Output of a DFT surrogate

At the ML-r2SCAN+rVV10 level, atacamite (Cu₂(OH)₃Cl) shows an E_f of -0.96 eV atom⁻¹.
At the ML model of a dielectric-dependent hybrid + spin-orbit coupling level, the KₓAg₁₋ₓNbO₃ (x = 0.5)/PbSnO₃ heterojunction grown on K₀.₅Na₀.₅Ta₀.₂₅Nb₀.₇₅O₃(001) (remark: this method failed a lab check) shows a ΔEv (K₀.₅Ag₀.₅NbO₃ relative to PbSnO₃) of -0.13 eV.
According to ML-r²SCAN, lithium thallium calcium fluoride (LiTlCaF₆) [P4₂nm, #102] has an average electron effective mass of 0.89 m₀.
At the ML-r2SCAN0 level, Sr₁₆O₁₅S [Im3̄m, #229] shows an estimated electronic band gap of 5.78 eV.